Surrogate-model predictions

ML-predicted r2SCAN+rVV10 predicts that a film of tetragonal copper gallium telluride (110) on cubic silver oxide (110) has an ideal work of separation (W$_{sep}$) of 0.88 J/m^2. ML-predicted r2SCAN+rVV10 predicts that P4/mmm MnPt(101) on P21/m In6S7(001) (remark: this method failed a lab check: work of separation) has an ideal work of separation (W$_{sep}$) of 1.48 J/m^2. ML-predicted r2SCAN+rVV10 predicts that a film of hexagonal ruthenium(10-11) on cubic potassium sulfide (111) (remark: this method failed a lab check: work of separation) has an ideal work of separation (W$_{sep}$) of 0.72 J/m^2. ML-predicted r2SCAN+rVV10 predicts that a film of cubic YNiSb(110) on orthorhombic zirconia(110) has an ideal work of separation (W$_{sep}$) of 1.78 J/m^2. ML-predicted r2SCAN+rVV10 predicts that a film of cubic silicon(111) on rhombohedral KNdTe$_2$(0001) has an ideal work of separation (W$_{sep}$) of 0.39 J/m^2. ML-predicted r2SCAN+rVV10 predicts that I4/mmm NbGa3(112) on Pm-3m ScAl3(110) has an ideal work of separation (W$_{sep}$) of 2.46 J/m^2. ML-predicted r2SCAN+rVV10 gives a film of cubic gold(111) on tetragonal iron platinum (001) an ideal work of separation (W$_{sep}$) of 3.73 J/m^2. ML-predicted r2SCAN+rVV10 predicts that a film of monoclinic Pd$_7$Se$_2$(001) on cubic gallium arsenide (110) (remark: this method failed a lab check: work of separation) has an ideal work of separation (W$_{sep}$) of 1.56 J/m^2.